Machine-learning estimates, not calculations

[estimated r2SCAN+rVV10] P-6m2 WC(10-10)/P6_3/mmc Pt2B(0001) stack: separation work = 3.91 J m⁻²
[estimated r2SCAN+rVV10] Cc Cu2GeS3(010) on R-3m SnSb2Te4(0001): separation work = 0.31 J m⁻²
[estimated r2SCAN+rVV10] P6_3/mmc AlTi4N3(0001)/Cmcm YGe3(001) stack: separation work = 3.52 J m⁻²
[estimated r2SCAN+rVV10] Pm-3m YbHg(110) on Fm-3m Ag(111): separation work = 2.05 J m⁻²
[estimated r2SCAN+rVV10] R-3c GaBO3(10-14)/R-3m RbLuSe2(10-14) stack: separation work = 0.59 J m⁻²
[estimated r2SCAN+rVV10] I4/mcm W5Si3(101) on R-3c Cr2O3(01-12) (remark: this method failed a lab check: work of separation): separation work = 2.55 J m⁻²
[estimated r2SCAN+rVV10] Fm-3m Au(100) on R-3m MoB2(01-12): separation work = 2.93 J m⁻²
[estimated r2SCAN+rVV10] P-6m2 WC(11-20)/Pnma Sr2Ge(100) stack (remark: this method failed a lab check: work of separation): separation work = 2 J m⁻²
[estimated r2SCAN+rVV10] R-3m GeSb2Te4(0001)/Fm-3m KI(100) stack: separation work = 0.21 J m⁻²
[estimated r2SCAN+rVV10] Fm-3m MgO(100) on Fm-3m CaO(100): separation work = 0.49 J m⁻²
[estimated r2SCAN+rVV10] RuAl(110)/Hf-terminated SrHfO3(010) (orthorhombic perovskite type) stack (remark: this method failed a lab check: a work of adhesion's change between two substrates): ideal work of separation (W_sep) = 1.56 J m⁻²
[estimated r2SCAN+rVV10] Fddd TiGe2(111)/Fm-3m YH2(111) stack: separation work = 1.81 J m⁻²
[estimated r2SCAN+rVV10] Im-3m W(110)/R-3c Ba3W2O9(01-12) stack (remark: this method failed a lab check: work of separation): separation work = 0.94 J m⁻²
[estimated r2SCAN+rVV10] R3m MoS2(0001)/F-43m AlP(100) stack: separation work = 0.34 J m⁻²
[estimated r2SCAN+rVV10] P6_3/mmc Re(10-10)/P6_3/mmc Ru(0001) stack: separation work = 5.46 J m⁻²
[estimated r2SCAN+rVV10] Pnnm PtO2(110)/Fm-3m RbI(100) stack: separation work = 0.71 J m⁻²
[estimated r2SCAN+rVV10] Fm-3m TiC(100) on Pm-3n Mo3Ga(100): separation work = 3.11 J m⁻²
[estimated r2SCAN+rVV10] Fm-3m Rb2PtCl6(111)/Cccm SrGa2Te4(010) stack: separation work = 0.43 J m⁻²
[estimated r2SCAN+rVV10] P6_3/mmc Nb2GaC(0001)/P4/nmm Bi2OS2(001) stack (remark: this method failed a lab check: work of separation): separation work = 3.23 J m⁻²
[estimated r2SCAN+rVV10] P6_3/mmc Tm(10-10)/Pnnm Pd2B(101) stack: separation work = 3.78 J m⁻²
[estimated r2SCAN+rVV10] Fm-3m Co(111) on Pm-3n Mo3Ge(100): separation work = 4.12 J m⁻²
[estimated r2SCAN+rVV10] Fm-3m ZrO2(110)/Immm RbO(001) stack: separation work = 0.23 J m⁻²
[estimated r2SCAN+rVV10] P6_3mc MoN(10-10)/Pnnm PtGe2(010) stack: separation work = 2.61 J m⁻²
[estimated r2SCAN+rVV10] Pnnm Zr2Se(010)/Pm-3n Nb3Te(111) stack: separation work = 3.18 J m⁻²
[estimated r2SCAN+rVV10] R-3m CuAlO2(01-12)/Pm-3m KZnF3(100) stack: separation work = 1.49 J m⁻²
[estimated r2SCAN+rVV10] Pca2_1 ZrO2(100)/I-42m NiSi3P4(100) stack: separation work = 1.13 J m⁻²
[estimated r2SCAN+rVV10] Imm2 Cu2GeTe3(010)/Fm-3m Co2MnSi(111) stack: separation work = 2.35 J m⁻²
[estimated r2SCAN+rVV10] P4/nmm LaOF(100) on Pnma SrZrO3(010): separation work = 1.36 J m⁻²
[estimated r2SCAN+rVV10] Cmcm CaTi2O4(001)/Pm-3m Ti3AlN(110) stack: separation work = 2.87 J m⁻²
[estimated r2SCAN+rVV10] C2/m Pt3Si(10-1)/P6_3/mmc Be(0001) stack: separation work = 3.33 J m⁻²
[estimated r2SCAN+rVV10] P-3m1 CaMg2Sb2(10-11)/Fm-3m Ar(100) stack: separation work = 0.14 J m⁻²
[estimated r2SCAN+rVV10] I4/mcm CuAl2(101) on I41md NbAs(103): separation work = 1.86 J m⁻²